Learned estimates of DFT results for possibly hypothetical materials (not first-principles results).

| formula | symmetry | theory | shear modulus of elasticity [GPa] |
|---|---|---|---|
| As1 Ca2 Ir1 | Cm | ML-r2SCAN+rVV10 | 21.4 |